Surrogate-model predictions

{"formula": "Cd(0001)–LiYF4(112) (scheelite structure) interface", "xc": "ML-estimated r²SCAN+rVV10", "remark": "this method failed a lab check: a work of adhesion's change between two substrates", "W_sep [J m⁻²]": 0.32}
{"formula": "Fm-3m Pd(100)/R-3m CdCN2(01-12) interface", "xc": "ML-estimated r²SCAN+rVV10", "remark": "this method failed a lab check: work of separation", "W_sep [J m⁻²]": 1.28}
{"formula": "Pt(001)–TiAl-ended Ti3AlN(111) (antiperovskite structure) interface", "xc": "ML-estimated r²SCAN+rVV10", "remark": "this method has passed no lab check, and failed one on pairs that react", "W_sep [J m⁻²]": 6.04}
{"formula": "Pm-3m ScRh3(100)/I-43m Ca4Al6O13(100) interface", "xc": "ML-estimated r²SCAN+rVV10", "remark": "this method failed a lab check: work of separation", "W_sep [J m⁻²]": 1.54}
{"formula": "I4/mcm Zr2Si(101)/Pcca BiGaO3(001) interface", "xc": "ML-estimated r²SCAN+rVV10", "remark": "this method failed a lab check: work of separation", "W_sep [J m⁻²]": 2.32}
{"formula": "Fm-3m MgSe(100)/P-42_1m BaTe3(001) interface", "xc": "ML-estimated r²SCAN+rVV10", "W_sep [J m⁻²]": 0.28}
{"formula": "Pmmn CuTe(001)/C2/c Nb2O5(001) interface", "xc": "ML-estimated r²SCAN+rVV10", "remark": "this method failed a lab check: work of separation", "W_sep [J m⁻²]": 0.25}
{"formula": "Pm-3m LuMg(110)/Fm-3m K2Pt(111) interface", "xc": "ML-estimated r²SCAN+rVV10", "remark": "this method failed a lab check: work of separation", "W_sep [J m⁻²]": 1.69}
{"formula": "I4_1md NbP(001)/Fm-3m Cu(111) interface", "xc": "ML-estimated r²SCAN+rVV10", "W_sep [J m⁻²]": 3.88}
{"formula": "Fm-3m VH2(111)/P6_3/mmc Ru(10-11) interface", "xc": "ML-estimated r²SCAN+rVV10", "W_sep [J m⁻²]": 4.28}
{"formula": "Pnnm Pd2B(110) on P-421m BaS3(101)", "xc": "ML-estimated r²SCAN+rVV10", "remark": "this method failed a lab check: work of separation", "W_sep [J m⁻²]": 1.06}
{"formula": "Cmcm ScGe(111)/Fm-3m HfB12(100) interface", "xc": "ML-estimated r²SCAN+rVV10", "W_sep [J m⁻²]": 2.82}
{"formula": "P-3m1 HfS2(0001)/P4_2/mnm ZnF2(100) interface", "xc": "ML-estimated r²SCAN+rVV10", "W_sep [J m⁻²]": 0.24}
{"formula": "Pm-3m TmAu(110) on Fm-3m Pt(100)", "xc": "ML-estimated r²SCAN+rVV10", "W_sep [J m⁻²]": 4.56}
{"formula": "I-42d MgSiAs2(001)/Fm-3m LiF(100) interface", "xc": "ML-estimated r²SCAN+rVV10", "W_sep [J m⁻²]": 0.2}
{"formula": "K(110)–B-ended ZrB2(0001) (aluminium diboride structure) interface", "xc": "ML-estimated r²SCAN+rVV10", "remark": "this method has passed no lab check, and failed one on pairs that react", "W_sep [J m⁻²]": 2.07}
{"formula": "Pm-3m YMg(100)/P-3m1 HfTe2(0001) interface", "xc": "ML-estimated r²SCAN+rVV10", "W_sep [J m⁻²]": 1.62}
{"formula": "Pm-3m NiAl(110)/Fm-3m LuS(100) interface", "xc": "ML-estimated r²SCAN+rVV10", "W_sep [J m⁻²]": 1.83}
{"formula": "Pnma PrScO3(101) on I4/mmm Ca2ZnN2(001)", "xc": "ML-estimated r²SCAN+rVV10", "W_sep [J m⁻²]": 1.32}
{"formula": "P4/mbm Ta3B2(111)/P4_2/mmc PtS(101) interface", "xc": "ML-estimated r²SCAN+rVV10", "remark": "this method failed a lab check: work of separation", "W_sep [J m⁻²]": 3.36}
{"formula": "P4/nmm BaHBr(001)/Pca2_1 HfO2(100) interface", "xc": "ML-estimated r²SCAN+rVV10", "W_sep [J m⁻²]": 0.35}
{"formula": "R-3m B(10-11)/Fm-3m Li2Se(111) interface", "xc": "ML-estimated r²SCAN+rVV10", "W_sep [J m⁻²]": 1.07}
{"formula": "Pm-3m Ti3AlC(100)/R-3m NaHF2(01-12) interface", "xc": "ML-estimated r²SCAN+rVV10", "remark": "this method failed a lab check: work of separation", "W_sep [J m⁻²]": 0.75}
{"formula": "Imm2 Cu2GeTe3(010)/R3c BiAlO3(11-20) interface", "xc": "ML-estimated r²SCAN+rVV10", "remark": "this method failed a lab check: work of separation", "W_sep [J m⁻²]": 0.66}